Estimates for ideal, clean interfaces

Pt(111) on top of NiGe(111) (MnP type) by estimated r2SCAN+rVV10 (remark: this method has passed no lab check, and failed one on pairs that react) -> ideal work of separation 3.87 J m-2
Cmcm ZrSi2(001) on Pm-3m HoMg(100) by estimated r2SCAN+rVV10 -> ideal work of separation 2.8 J m-2
I-4 Zr3Te(110) on Im-3m Ta(110) by estimated r2SCAN+rVV10 -> ideal work of separation 3.95 J m-2
TiRe(100) [Pm-3m] on a Nb2C(201) [Pnma] substrate by estimated r2SCAN+rVV10 -> ideal work of separation 6.56 J m-2
Nb3Au(110) [Pm-3n] on a K3AuO(110) [Pm-3m] substrate by estimated r2SCAN+rVV10 (remark: this method failed a lab check: work of separation) -> ideal work of separation 2.3 J m-2
P42/nmc ZrO2(001) on Cmc21 Y3GaO6(110) by estimated r2SCAN+rVV10 -> ideal work of separation 1.5 J m-2
Nb3Si2(100) [P4/mbm] on a Sr2Si(100) [Pnma] substrate by estimated r2SCAN+rVV10 (remark: this method failed a lab check: work of separation) -> ideal work of separation 1.71 J m-2
Fddd TiSi2(001) on I41/amd Sn(110) by estimated r2SCAN+rVV10 -> ideal work of separation 1.75 J m-2
Fd-3m Ge(100) on Pnma ScAlO3(100) by estimated r2SCAN+rVV10 -> ideal work of separation 1.1 J m-2
PtCoO2(0001) [R-3m] on a Ba3GeO(010) [Pnma] substrate by estimated r2SCAN+rVV10 (remark: this method failed a lab check: work of separation) -> ideal work of separation 2.37 J m-2
NbP(101) [I41md] on a BN(0001) [P63/mmc] substrate by estimated r2SCAN+rVV10 (remark: this method failed a lab check: work of separation) -> ideal work of separation 0.33 J m-2
Ni(001) on top of YTaO4(−111) (M′-fergusonite type) by estimated r2SCAN+rVV10 (remark: this method failed a lab check: a work of adhesion's change between two substrates) -> ideal work of separation 1.47 J m-2
P-3m1 AgScSe2(10-12) on C2/c Al2Ge2O7(11-1) by estimated r2SCAN+rVV10 -> ideal work of separation 0.66 J m-2
Fm-3m TaC(100) on Fm-3m Yb(111) by estimated r2SCAN+rVV10 -> ideal work of separation 2.24 J m-2
Immm V3B4(001) on P63/mmc Zr(10-10) by estimated r2SCAN+rVV10 -> ideal work of separation 4.6 J m-2
SrPd2(111) [Fd-3m] on a LaPt2(111) [Fd-3m] substrate by estimated r2SCAN+rVV10 -> ideal work of separation 2.95 J m-2
P63/mmc Mo2GaC(0001) on Fm-3m Na2S(111) by estimated r2SCAN+rVV10 (remark: this method failed a lab check: work of separation) -> ideal work of separation 0.96 J m-2
TlBiTe2(0001) [R-3m] on a CdF2(111) [Fm-3m] substrate by estimated r2SCAN+rVV10 -> ideal work of separation 0.33 J m-2
WSi2(110) [I4/mmm] on a CaTiO3(010) [Pnma] substrate by estimated r2SCAN+rVV10 (remark: this method failed a lab check: work of separation) -> ideal work of separation 1.49 J m-2
TbZn(111) [Pm-3m] on a Rh(100) [Fm-3m] substrate by estimated r2SCAN+rVV10 -> ideal work of separation 4.5 J m-2
Ni3Sn4(100) [C2/m] on a KYS2(0001) [R-3m] substrate by estimated r2SCAN+rVV10 (remark: this method failed a lab check: work of separation) -> ideal work of separation 0.34 J m-2
Fm-3m Cu(100) on P-4m2 InGaAs2(001) [zincblende (100)] by estimated r2SCAN+rVV10 (remark: this method failed a lab check: work of separation) -> ideal work of separation 1.78 J m-2
NdSe2(100) [P21/c] on an AgAlSe2(110) [I-42d] substrate by estimated r2SCAN+rVV10 -> ideal work of separation 0.57 J m-2
Sn(100) on top of Mo2C(101) (ζ-Fe2N type) by estimated r2SCAN+rVV10 (remark: this method has passed no lab check, and failed one on pairs that react) -> ideal work of separation 2.5 J m-2
In(001) [I4/mmm] on a Bi(01-15) [R-3m] substrate by estimated r2SCAN+rVV10 -> ideal work of separation 0.7 J m-2
Nb2AlC(0001) [P63/mmc] on a ZrW2(110) [Fd-3m] substrate by estimated r2SCAN+rVV10 -> ideal work of separation 4.83 J m-2
HfO2(100) [P42/nmc] on a Cu2SiS3(010) [Cc] substrate by estimated r2SCAN+rVV10 -> ideal work of separation 1.91 J m-2
ZnCl2(100) [Pna21] on a Sr3As4(010) [Fdd2] substrate by estimated r2SCAN+rVV10 -> ideal work of separation 1.06 J m-2
Ti5Si3(10-10) [P63/mcm] on a ScNbO4(110) [P2/c] substrate by estimated r2SCAN+rVV10 (remark: this method failed a lab check: work of separation) -> ideal work of separation 2.99 J m-2
Bi3Se4(0001) [R-3m] on a PbF2(111) [Fm-3m] substrate by estimated r2SCAN+rVV10 (remark: this method failed a lab check: work of separation) -> ideal work of separation 0.33 J m-2
Sr2ZnN2(001) [I4/mmm] on a MgS(100) [Fm-3m] substrate by estimated r2SCAN+rVV10 -> ideal work of separation 0.91 J m-2
Sc2C(0001) [P-3m1] on a NbP(103) [I41md] substrate by estimated r2SCAN+rVV10 -> ideal work of separation 3.47 J m-2